compound, space group, theory, remark, estimated E_gap [eV]
Hf2SeS3, P-3m1, ML-r2SCAN+rVV10, -, 1.10
RbMnScCl6, P-31c, ML-r2SCAN+U+rVV10, -, 3.89
Ca2Ni4InGa3, F-43m, ML-r²SCAN, -, 0.00
Ba3Sc2Sn3, P6_3/mcm, ML-r²SCAN, -, 0.00
TlGa2Se3, Pnnm, ML-r2SCAN+rVV10, -, 1.55
Al72PoO71N24, Cm, ML-r²SCAN, -, 2.64
Cs3TiF7, Cm, ML-r²SCAN, -, 4.23
Y2TiGa9, P4/mmm, ML-r²SCAN, -, 0.00
Sc3SAs, Cmcm, ML-r2SCAN+rVV10, -, 0.00
GaMnNbO6, P4_2nm, ML-r²SCAN, -, 1.39
C15H13NO4, P-1, ML-r²SCAN, -, 2.57
Pa2OBr8, Immm, ML-r2SCAN+rVV10, -, 2.01
barium hexafluorogermanate (BaGeF6), R-3, ML-r2SCAN+rVV10, -, 7.34
Sm3Fe4Rh2Au2Si4, I4/mmm, ML-r²SCAN, 4f levels left out, 0.00
Pd2CoGaAg, P2_1/m, ML-r²SCAN, -, 0.00
Sc4IrCu2In, R-3m, ML-r²SCAN, -, 0.00
As2P3H5F10, P2/m, ML-r²SCAN, -, 4.40
SnMn2O6, P-31m, ML-r2SCAN+U, -, 1.85
ZrPtIn5, P4_2/mcm, ML-r²SCAN, -, 0.00
Mg2RhGe, R3m, ML-r²SCAN, -, 0.00
Ge2SbO6, P4_2/mnm, ML-r²SCAN, -, 0.00
Rh2Ir5Zn, Pbam, ML-r²SCAN, -, 0.00
Rb2KZnBr5, I4/mcm, ML-r2SCAN+rVV10, -, 4.01
Ba10N9H, P4/m, ML-r2SCAN+rVV10, -, 0.21